Estimates for ideal, clean interfaces

| Formula | Method | Remark | Separation work [J m-2] |
|---|---|---|---|
| Pnna BiTaO4(010) on P21/m ZrS3(001) | ML-r2SCAN+rVV10 | - | 0.3 |
| P6/mmm LaGa2(0001) on Cmcm V2B3(111) | ML-r2SCAN+rVV10 | - | 2.7 |
| P63/mmc Cr2AlC(0001) on Fm-3m YH2(110) | ML-r2SCAN+rVV10 | - | 2 |
| wurtzite-derived Zn2PN3(100) with a cubic YMg(110) overlayer | ML-r2SCAN+rVV10 | this method failed a lab check: work of separation | 2.1 |
| Fm-3m LaMg3(111) on Immm RbO(011) | ML-r2SCAN+rVV10 | this method failed a lab check: work of separation | 1.1 |
| orthorhombic SiSe2(110) with a tetragonal TlSe(211) overlayer | ML-r2SCAN+rVV10 | - | 0.3 |
| I41md NbP(001) on Pmn21 Cu3PSe4(110) | ML-r2SCAN+rVV10 | this method failed a lab check: work of separation | 2.7 |
| rhombohedral TlErS2(0001) with a rhombohedral CuInO2(01-12) overlayer | ML-r2SCAN+rVV10 | - | 0.4 |